Properties predicted by machine learning for known or invented materials (not simulated directly):

[ML-DFT (r2SCAN)] rhombohedral lanthanum oxychloride (space group R-3m, #166), temperature: 300 K: isotopically pure lattice thermal conductivity = 7 W/(m K)
[ML-DFT (r2SCAN)] monoclinic AgBi23Al8O48 (space group Pm, #6): predicted band gap = 0.7 eV
[an ML model of a dielectric-dependent hybrid + SOC] BaTi0.5Zr0.5O3/PbSnO3 heterojunction (substrate: LaScO3(001)) (remark: this method failed a lab check): hole barrier from the first layer into the second = -0.6 eV
[ML-DFT (r2SCAN)] Ca2Ni3PtIn4 (space group P-4m2): formation energy = -0.4 eV per atom
[ML-r2SCAN+rVV10] amorphous Ta19.9La12.2O67.9 (remark: a learned potential made the glass): formation energy = -3.4 eV/atom
[ML-r2SCAN+rVV10] tetragonal CsLiTl2Cl8 (space group I-4, #82): mean electron effective mass = 0.8 electron masses
[ML-DFT (r2SCAN)] Hf3Cu4Ge4 (space group Immm): formation energy = -0.4 eV per atom
[ML-r2SCAN+rVV10] monoclinic K3NbSe4 (space group Pc, #7): hole mass = 2.1 m_e
[ML-r2SCAN+rVV10] P6/mmm LaZn5(10-10) on Pnnm InS(010) (remark: this method failed a lab check): work of separation = 2.0 J/m²
[ML-DFT (r2SCAN)] triclinic Ba3CaSm4NbO12 (11-1) (space group P1, #1): surface energy = 1.0 J/m²
[ML-DFT (r2SCAN)] amorphous SiO2/HfO2 with an oxide layer of 50% Mg and 50% Sc, at 3.6×10¹⁴ cations/cm² (remark: a learned potential made the glass; this method failed a lab check; the HfO2 is largely crystalline): threshold shift = -0.26 V
[ML-DFT (r2SCAN)] YSn3–AlGaAs2(001) interface: interface energy = 0.0 J/m²